Rough figures, taken from calculations and perturbed at random

silicon, C-on-Si substitution next to Au occupying one Si site
functional: approximate HSE06
binding energy, neutral complex from neutral partners: 0.16 eV

theta-Al2O3, one Hf atom in place of a host Al atom adjacent to a single O vacancy
functional: approximate HSE06
pair binding energy at total charge +1: 0.1 eV

monoclinic HfO2, 1NN complex of the W_Hf substitutional defect with C substituting for O
functional: approximate HSE06
remark: C_O–W_Hf can rearrange into a lower defect
stabilization energy of the pair in C_O(-2) + W_Hf(+1) → C_O–W_Hf(-1): 1.85 eV

3C-SiC, single Si vacancy paired with B occupying one Si site at nearest-neighbour distance
functional: approximate HSE06
remark: B_Si–v_Si can rearrange into a lower defect; v_Si can rearrange into a lower defect
binding energy of the complex formed via B_Si(-1) + v_Si(0) → B_Si–v_Si(-1): 0.55 eV

wurtzite GaN, complex of B in place of one Ga atom and a Zn atom occupying a Ga site
functional: approximate HSE06
binding energy of the pair in charge state -1: 0.29 eV

α-quartz SiO2, complex of one C atom in place of a host Si atom and a single Ge atom replacing Si at nearest-neighbour separation
functional: approximate HSE06
neutral complex dissociation energy: -0.18 eV